A fitted model's guesses for materials that may not exist (not simulated directly).

- Sc8Zn5Ga12Fe5O40 (#8): ML-DFT-HSE06 optical dielectric constant 3.89
- amorphous Ge43Se35Te12Sb10: ML-r2SCAN+rVV10 (remark: a learned potential made the glass) mass density 5.10 g/cc
- RhPb2 on Si(111): ML-DFT-r2SCAN interface energy -0.01 J/m2
- Sr6Y4Sc3Al3Se15O6 (#46): ML-DFT-HSE06 predicted band gap Eg 2.62 eV